Estimates, from a fitted model

For each compound: ML-estimated bulk modulus [GPa]; ML-estimated volume per atom [Å³ per atom]; ML-estimated formation enthalpy [eV/atom]; ML-estimated indentation hardness [HV]; ML-estimated highest phonon frequency ω_max [cm⁻¹]
SO: 9.1 19.49 -0.85 165 947
CoMgSi2O6: 131 10.27 -2.82 1065 1047
Ge4Se3O: 29.4 22.9 -0.46 187 545
Al5TaY: 104 17.90 -0.41 518 357
WHf2Tb2O10: 168 12.34 -3.44 802 825
MgSiNi: 110 14.15 -0.44 809 387
Ni0.95Pd0.05H: 182 6.57 -0.05 509 841
SiTi2O6: 146 11.29 -3.22 970 1036
Y4IrEr: 60 28.3 -0.44 227 175
FeSNbO6: 72 12.90 -2.03 514 1178
GdPd3B0.4268P0.0132: 146 16.06 -0.81 446 386
Cd2Ge: 59 22.7 0.01 212 144
AsOs2: 273 14.77 0.05 896 277
ScNa3Cl6: 20.1 24.6 -2.24 96 323
V0.67In0.39N0.61: 159 12.19 -0.76 592 628
ScAgS2: 69 19.86 -1.43 197 342